Output of a DFT surrogate for possibly hypothetical materials (not simulated directly).

[ML-r²SCAN] face-centered cubic elemental silver, isolated Fe impurity: solution enthalpy referenced to the pure solute element = 1.2 eV
[ML-r²SCAN+rVV10 with HSE06 band edges] cubic Li2Se(111) deposited on hexagonal WS2(0001): valence-band edge of Li2Se above that of WS2 = 0.4 eV
[ML-r²SCAN] Pd3Ag (#221), (111) surface: γ_surf = 1.3 J/m²
[ML-r²SCAN+rVV10] cubic SrF2(111) on a rhombohedral Bi2Te3(0001) substrate (remark: this method failed a lab check): work of separation = 0.2 J/m²
[ML-r²SCAN+rVV10 with HSE06 band edges] Zn2SeS (#216), Sn at the Zn position (SnZn) (remark: further charges may be stable): acceptor ionization energy (1-/0) = 2.6 eV
[ML-HSE06 with spin–orbit coupling] Si0.75Ge0.25/Si on GaAs(001) (remark: this method failed a lab check): conduction-band edge of Si above that of Si0.75Ge0.25 = -0.2 eV
[ML-r²SCAN+U] NaMn3FeCoO10 (#4) (remark: without LO-TO splitting): maximum zone-center phonon frequency (no LO-TO splitting) = 700 cm^-1
[ML-r²SCAN on a learned potential's paths] Ti2Zn9Cr4Si3 (#21), Si diffusion via vacancies, path: the easiest: activation energy for migration = 1.1 eV
[ML-r²SCAN] Pd8Al2Sn (#82): predicted bandgap = 0.0 eV
[ML-r²SCAN] Ni5SiP2 (#139), (001) surface: workfunction = 5.4 eV
[ML-r²SCAN with HSE06 band edges] FeB4 contact on BeTe(001) (remark: this method failed a lab check): Φ_Bn = 1.7 eV
[ML-r²SCAN] TiTaV4 (#65), (010) surface: γ_surf = 2.3 J/m²
[ML-r²SCAN+rVV10] ML GeS/Pb(100): work per unit area to rigidly separate the interface = 0.4 J/m²
[ML-r²SCAN+rVV10] Pb(AsF6)2 (P-1), (001) surface: IP = 10.3 eV
[ML-r²SCAN+U, with HSE06's ε∞] Ba2Gd2Sn2Ti2O11 (#31): static k value = 35
[ML-r²SCAN with hybrid band edges] interface between a-Ga0.7Sr0.3O1.35 and 4H-SiC (remark: a learned potential made the glass; this method failed a lab check): electron injection barrier = -0.6 eV
[ML-HSE06] LaZr3Sb4As2 (R-3m): predicted bandgap = 0.0 eV
[ML-HSE06] Bi3(O2)(PO4)3 (C2), (001) surface, from the bulk band edges: IP = 8.3 eV
[ML-PBEsol] FeCo2InN (#123): resistivity ρ at 300 K = 32 μΩ-cm
[ML-r²SCAN+rVV10] amorphous B50Sr40Sn10 oxide (remark: a learned potential made the glass): E = 55 GPa
[ML-r²SCAN+rVV10] ML BiOCl/TaN(110): work per unit area to rigidly separate the interface = 2.5 J/m²
[ML-r²SCAN] La4Yb3Zr3Ge8 (#14), (11-3) surface: workfunction = 3.3 eV
[ML-r²SCAN+rVV10] Ga2WN4 (Pnma): B_0 = 142 GPa
[ML-r²SCAN] Fe2TiIn (Fm-3m), (311) surface: hydrogen adsorption energy calculated with the r²SCAN functional = -0.8 eV